Within an ML model of a learned potential, amorphous Si<sub>0.9</sub>Mg<sub>0.1</sub>O<sub>1.429</sub>N<sub>0.314</sub> is found to have a density of 2.45 g/cm³. monoclinic Sr<sub>9</sub>Na<sub>2</sub>Cd<sub>4</sub>O<sub>14</sub> in C2/m was studied in ML-DFT-HSE06, where its estimated band gap equals 3.17 eV. monoclinic Al<sub>12</sub>Cd<sub>5</sub>Ga<sub>8</sub>As<sub>20</sub>S<sub>5</sub>(001) in C2/m was studied in an ML model of the study of adsorption in HSE06+D4 (starting from r2SCAN+rVV10's structures), where its adsorption energy of O by HSE06+D4 equals 1.19 eV. Within ML-r2SCAN+rVV10, amorphous (Sc<sub>2</sub>O<sub>3</sub>)<sub>0.84</sub>(Nb<sub>2</sub>O<sub>5</sub>)<sub>0.16</sub> (remark: a learned potential made the glass) is found to have a density of 4.11 g/cm³. Si6H4P2N2S2 in Ama2 was studied in ML-r2SCAN+rVV10 (remark: without LO-TO splitting), where its highest zone-center phonon equals 2449 cm-1. Within ML-r2SCAN+rVV10 with HSE06 band edges, the point defect Sr<sub>Mg</sub> in orthorhombic Sr<sub>2</sub>MgP<sub>2</sub> in Ibam (in the growth that favours it most) (remark: further charges may be stable) is found to have a formation energy with Fermi level in mid gap of 1.12 eV. Within ML-DFT-r2SCAN, Y2GaS4 in Fd-3m is found to have a shear modulus of 24.7 GPa. Within ML-DFT-r2SCAN, the (110) surface of V3Cr2Al in P4/mmm is found to have a work function of 4.68 eV. tetragonal Rh<sub>2</sub>Pt<sub>6</sub>Sn(110) in P4<sub>2</sub>/mnm was studied in ML-DFT-r2SCAN, where its surface energy equals 1.69 J/m2. rhombohedral Sr<sub>5</sub>Ca<sub>5</sub>Mg<sub>9</sub>In<sub>9</sub>(0001) in R-3m was studied in ML-DFT-r2SCAN, where its surface energy equals 0.63 J/m2. amorphous (MgO)<sub>0.936</sub>(Sc<sub>2</sub>O<sub>3</sub>)<sub>0.064</sub> was studied in ML-DFT-r2SCAN (remark: a learned potential made the glass), where its formation energy equals -2.82 eV/atom. Within an ML model of a learned potential, amorphous Ga<sub>18</sub>Ge<sub>33</sub>Se<sub>49</sub> is found to have a density of 4.72 g/cm³. Within ML-DFT-r2SCAN, triclinic Ba<sub>3</sub>NiB<sub>2</sub>Mo<sub>2</sub>O<sub>13</sub> in P1 is found to have a hole mass of 10.0 m_e. Within ML-DFT-r2SCAN, CaMn6SiO12 in I41/acd (at 300 K) is found to have an isotopically pure lattice thermal conductivity of 3.5 W/(m K). Within ML-RPBE, rhombohedral MnNi<sub>4</sub>Al<sub>3</sub>(01-18) in R-3m is found to have an adsorption energy of S by RPBE of -1.82 eV. amorphous Ga0.7Ta0.3O1.8 on InAlAs2 was studied in ML-r2SCAN with hybrid band edges (remark: a learned potential made the glass; this method failed a lab check), where its electron barrier equals 0.71 eV.